Estimates, from a fitted model

For each compound: ML-estimated ionization energy [eV]; ML-estimated formation energy [eV/atom]; ML-estimated Debye temperature [kelvins]; ML-estimated incompressibility [GPa]
MnNdS<sub>3</sub>, 6.1, -1.7, 309, 76
ZrS<sub>1.41</sub>Se<sub>0.59</sub>, 6.6, -1.7, 254, 38
aluminium monoselenide, 5.9, -1.0, 243, 30
SnAs2H18C6Cl4, 6.9, -0.21, 212, 10
Ba<sub>6</sub>Se<sub>5</sub>S, 4.8, -2.3, 209, 42
Zn<sub>0.77</sub>Sn<sub>1.23</sub>N<sub>2</sub>, 5.8, -0.09, 435, 130